Calculated results with some random noise added

Q: What does approximate HSE06 give for an empty Al lattice site with one Si atom in place of a host Al atom as its nearest neighbour in θ-Al2O3 (remark: the host may rearrange around Si_Al–v_Al(0); the host may rearrange around Si_Al–v_Al(-1))?
A: The (0/-1) level measured from the valence band maximum is 0.93 eV.

Q: What does approximate HSE06 give for Sc substituting for Hf directly beside one Sc atom in place of a host Hf atom in baddeleyite-type HfO2?
A: The transition level above valence band (0/-2) is 1.42 eV.

Task: estimate the approximate HSE06 result for F on C's site next to a vacancy of Si in 4H-SiC (P63mc).
Answer: location of ε(+2/+1) above the valence band edge 0.69 eV

Q: What does approximate HSE06 give for a nearest-neighbor pair of a Cu interstitial and C at a Si site in α-quartz SiO2 (remark: the host may rearrange around C_Si–Cu_i(-1); C_Si–Cu_i(-2) can rearrange into a lower defect; the host may rearrange around C_Si–Cu_i(-2); some electrons of C_Si–Cu_i(-2) may be the host's own; C_Si–Cu_i can rearrange into a lower defect)?
A: The thermodynamic -1/-2 level above the valence band is 7.33 eV.